amorphous As28Ge37Se35 by ML-r2SCAN+rVV10 (remark: a learned potential made the glass) → Young's modulus 32.0 GPa